| crystal | space group | system | method | remark | result |
|---|---|---|---|---|---|
| AsSc₂ | C2/m, #12 | - | ML-r²SCAN+rVV10 | - | bulk modulus K 82 GPa |
| O₄SiV | Cm, #8 | T = 300 K | ML-r²SCAN+U | - | isotopically pure lattice thermal conductivity 16 W/mK |
| F₆K₂Th | P-62m, #189 | T = 300 K | ML-r2SCAN | - | isotopically pure lattice thermal conductivity 1.9 W/mK |
| IrSc₃Sn(221) | Pm-3m, #221 | - | ML-r2SCAN | - | E_surf 1.3 J m⁻² |
| a-SiO₂/(W,Ge)Ox/a-HfO₂ (W:Ge = 75:25 in the interlayer) | - | - | ML-r2SCAN | a learned potential made the glass; this method failed a lab check; the HfO2 is largely crystalline | threshold voltage shift -0.19 V |
| AuLiPt₂ | R-3m, #166 | - | ML-r2SCAN | - | ΔEf -0.4 eV/atom |
| ScTaRh2 | P4/mmm | (110) surface | ML-r2SCAN | - | E_surf 1.7 J m⁻² |
| Al₀.₃₇₅Ga₀.₆₂₅As₀.₄₃₇₅Sb₀.₅₆₂₅–InAs heterointerface, coherently strained to (110)-oriented InAs | - | - | ML-HSE06 + SOC | this method failed a lab check | valence band discontinuity ΔEv (positive if higher in the first layer) 0.3 eV |
| MoS₂ (molybdenum disulfide) | R3m, #160 | substitutional Co impurity at the Mo site (Co_Mo), at the chemical potential limit most favorable to the defect | ML-r²SCAN+rVV10 with HSE06 band edges | further charges may be stable | formation energy ΔEf with the Fermi level at the center of the bandgap 2.5 eV |
| In₀.₄₃₇₅Al₀.₅₆₂₅As–GaAs₀.₈₇₅P₀.₁₂₅ heterointerface, coherently strained to (110)-oriented InP | - | - | ML-HSE06 + SOC | this method failed a lab check | conduction band discontinuity ΔEc (positive if higher in the second layer) -0.5 eV |
| BrILaS₂Sc | Pmm2, #25 | - | ML-HSE06 | - | estimated bandgap 3.1 eV |
| Tl (0001)/polar orthorhombic hafnia-type HfO₂ (110) interface | - | - | ML-r²SCAN+rVV10 with HSE06 band edges | - | electron Schottky barrier 2.5 eV |